| Formula | Symmetry | Functional | Elastic constant (C13) [GPa] |
|---|---|---|---|
| HfCoAl2 | Cmcm | ML-r²SCAN | 114 |
| CaAg2GeSe2S2 | C2, monoclinic | ML-r²SCAN | 36 |